Estimated by a model fitted to DFT

With estimated r2SCAN+rVV10, we obtain for Pn-3m Ag2O(110) on top of R-3c FeBO3(10-11) a work of separation of 1.3 J/m².

With estimated r2SCAN+rVV10, we obtain for Sb(0001)/AlF3(01−12) (rhombohedral trifluoride type) (remark: this method failed a lab check: a work of adhesion's change between two substrates) a work of separation of 0.23 J/m².

Calculations on P-3m1 PtSe2(0001) on top of Fddd Ag2SO4(001) with estimated r2SCAN+rVV10 (remark: this method failed a lab check: work of separation) yield a work of separation of 0.42 J/m².

With estimated r2SCAN+rVV10, we obtain for Pca2_1 Bi2MoO6(100) on top of C2/c CaAl4O7(100) a work of separation of 1.58 J/m².

Calculations on Pbam Ti9Se2(100) on top of Fm-3m HfO2(110) with estimated r2SCAN+rVV10 (remark: this method failed a lab check: work of separation) yield a work of separation of 2.53 J/m².

Calculations on Fm-3m Pd(100) on top of Fm-3m HgF2(100) with estimated r2SCAN+rVV10 (remark: this method failed a lab check: work of separation) yield a work of separation of 1.95 J/m².

With estimated r2SCAN+rVV10, we obtain for Fm-3m Al(100) on Fm-3m Ir(100) a work of separation of 6.5 J/m².

Calculations on Fm-3m Ba2MgWO6(111) on R-3m Al4C3(0001) with estimated r2SCAN+rVV10 yield a work of separation of 1.11 J/m².

Calculations on F-43m YNiBi(110) on top of F-43m CuCl(110) with estimated r2SCAN+rVV10 yield a work of separation of 1.22 J/m².

With estimated r2SCAN+rVV10, we obtain for R-3m Bi(01-15) on top of P6_3/mmc Ti2InN(0001) a work of separation of 2.39 J/m².

With estimated r2SCAN+rVV10, we obtain for I4/mmm HfH2(112) on top of Fm-3m PbF2(111) (remark: this method failed a lab check: work of separation) a work of separation of 1.22 J/m².

Calculations on Fm-3m Ir(110) on top of I4_1/amd YSi2(001) with estimated r2SCAN+rVV10 yield a work of separation of 5.23 J/m².

Calculations on Pnma ScAlO3(100) on I23 Bi12GeO20(110) with estimated r2SCAN+rVV10 yield a work of separation of 1.2 J/m².

Calculations on Cmcm YGe(010) on top of Cmcm Pd3Te2(110) with estimated r2SCAN+rVV10 yield a work of separation of 2.44 J/m².

With estimated r2SCAN+rVV10, we obtain for R-3m Y2C(0001) on top of Pnma SrCaGe(001) (remark: this method failed a lab check: work of separation) a work of separation of 1.19 J/m².

Calculations on Fm-3m ZrN(100) on Fd-3m YRh2(110) with estimated r2SCAN+rVV10 yield a work of separation of 2.8 J/m².

With estimated r2SCAN+rVV10, we obtain for P6/mmm YCo5(10-10) on top of Pm-3m ErMg(100) a work of separation of 3.77 J/m².

With estimated r2SCAN+rVV10, we obtain for R-3m NaLuS2(10-14) on Pm-3m BaSnO3(110) a work of separation of 0.96 J/m².

Calculations on Fm-3m NbN(100) on P63/mmc Ta4AlC3(0001) with estimated r2SCAN+rVV10 yield a work of separation of 3.08 J/m².

With estimated r2SCAN+rVV10, we obtain for Fm-3m LaSe(100) on top of P6_222 TaGe2(0001) a work of separation of 1.94 J/m².

Calculations on Fm-3m Xe(100) on Fm-3m SrTe(100) with estimated r2SCAN+rVV10 yield a work of separation of 0.13 J/m².

With estimated r2SCAN+rVV10, we obtain for P4/nmm InBi(102) on Pnma SrIn2O4(100) (remark: this method failed a lab check: work of separation) a work of separation of 0.98 J/m².

Calculations on Pmmn RuB2(110) on top of I-42m Ag2ZnSnS4(001) with estimated r2SCAN+rVV10 (remark: this method failed a lab check: work of separation) yield a work of separation of 1.09 J/m².

With estimated r2SCAN+rVV10, we obtain for I4_1/amd TbPO4(100) on top of F-43m AlSb(110) a work of separation of 0.93 J/m².

Calculations on I4/mmm WSi2(101) on top of R-3m Bi2Te3(0001) with estimated r2SCAN+rVV10 (remark: this method failed a lab check: work of separation) yield a work of separation of 0.5 J/m².

Calculations on Fm-3m Co2MnSi(110) on top of Fm-3m TaN(100) with estimated r2SCAN+rVV10 yield a work of separation of 3.02 J/m².

With estimated r2SCAN+rVV10, we obtain for F-43m GaN(111)B on top of P-3m1 SrMg2N2(0001) a work of separation of 2.78 J/m².

Calculations on Pm-3m HoHg(110) on top of Pmc2_1 AlGaN2(010) [wurtzite (10-10)] with estimated r2SCAN+rVV10 (remark: this method failed a lab check: work of separation) yield a work of separation of 2.62 J/m².

Calculations on Fm-3m Ag(100) on top of I4mm Pb2ZrTiO6(110) [perovskite (100)] with estimated r2SCAN+rVV10 (remark: this method failed a lab check: work of separation) yield a work of separation of 1.07 J/m².

Calculations on Pm-3m YbIn(100) on top of Fm-3m ZrB12(100) with estimated r2SCAN+rVV10 yield a work of separation of 2.94 J/m².

With estimated r2SCAN+rVV10, we obtain for Pm-3m LaPd3(111) on top of Pnna BiTaO4(100) (remark: this method failed a lab check: work of separation) a work of separation of 1.64 J/m².

With estimated r2SCAN+rVV10, we obtain for Im-3m Li(110) on top of P6_222 TaGe2(10-10) a work of separation of 2.17 J/m².